Estimates, from a fitted model

// In<sub>0.44</sub>Ga<sub>0.56</sub>As: ML-estimated band gap is 0.8 eV
Here, Sn0.65Pb0.35S has an ML-estimated forbidden gap of 0.50 eV.